Estimated by a model fitted to DFT

estimated r2SCAN+rVV10 predicts that LiCl(110) (rock salt type) covered by CoAl(110) (remark: this method failed a lab check: a work of adhesion's change between two substrates) has a work of separation of 0.38 J/m². estimated r2SCAN+rVV10 predicts that tetragonal V5Si3(100) deposited on tetragonal Ba2ZrO4(001) (remark: this method failed a lab check: work of separation) has a work of separation of 1.54 J/m². estimated r2SCAN+rVV10 predicts that Fm-3m Au(100) on Fd-3m MgRh2O4(110) (remark: this method failed a lab check: work of separation) has a work of separation of 2.03 J/m². estimated r2SCAN+rVV10 gives tetragonal NiF2(110) deposited on TiO2(110) (P42/mnm) a work of separation of 1.87 J/m². estimated r2SCAN+rVV10 gives cubic V3Sb(111) deposited on hexagonal Al5C3N(0001) (remark: this method failed a lab check: work of separation) a work of separation of 2.62 J/m². estimated r2SCAN+rVV10 predicts that I4/mcm W2B(101) on Pm-3m CoAl(100) has a work of separation of 6.53 J/m². estimated r2SCAN+rVV10 gives Fm-3m KCl(100) on Cmce P(010) a work of separation of 0.29 J/m². estimated r2SCAN+rVV10 gives monoclinic Cu6Sn5(100) deposited on cubic CoAl(110) a work of separation of 2.52 J/m². estimated r2SCAN+rVV10 gives cubic TaC(100) deposited on tetragonal CaMoO4(001) (remark: this method failed a lab check: work of separation) a work of separation of 1.41 J/m². estimated r2SCAN+rVV10 gives cubic PdCu3(100) deposited on rhombohedral Ti2O3(0001) a work of separation of 2.31 J/m². estimated r2SCAN+rVV10 gives tetragonal TiH2(101) deposited on tetragonal TaAs(103) a work of separation of 1.74 J/m². estimated r2SCAN+rVV10 gives Si-ended CoSi(111) (FeSi type) covered by Au(111) (remark: this method has passed no lab check, and failed one on pairs that react) a work of separation of 2.74 J/m². estimated r2SCAN+rVV10 gives tetragonal TaMoN(001) deposited on cubic HfO2(111) (remark: this method failed a lab check: work of separation) a work of separation of 1.7 J/m². estimated r2SCAN+rVV10 gives Fm-3m CoSi2(110) on Pm-3m ErMg(111) a work of separation of 3.3 J/m². estimated r2SCAN+rVV10 gives cubic KZnF3(110) deposited on hexagonal LaSeF(10-12) a work of separation of 1.09 J/m². estimated r2SCAN+rVV10 gives cubic YPd3(100) deposited on tetragonal Zr3Te(100) a work of separation of 3.38 J/m².